- Ca3PF3 [Pm-3m]: ML-r²SCAN electron band mass 0.6 m_0
- La2Ti5ZnCr2O20 [I-4m2]: ML-r²SCAN electron band mass 1.8 m_0
- Y2AlFe3N3O3 [P-1]: ML-r²SCAN electron band mass 3 m_0
- MnInBr2Cl [Ibam]: ML-r2SCAN+U electron band mass 0.8 m_0